Surrogate-model predictions

| crystal | functional | remark | work of interfacial separation [J/m^2] |
|---|---|---|---|
| film of Ti(0001) on TbN(100) | ML-r2SCAN+rVV10 | this method failed a lab check: work of separation | 3.27 |
| P63/mmc CuS(0001) on P42/nmc Nb4O5(201) | ML-r2SCAN+rVV10 | - | 1.76 |
| film of Ta2C(01-11) on PrCd(110) | ML-r2SCAN+rVV10 | - | 2.47 |
| film of LiF(100) on MgH2(100) | ML-r2SCAN+rVV10 | - | 0.3 |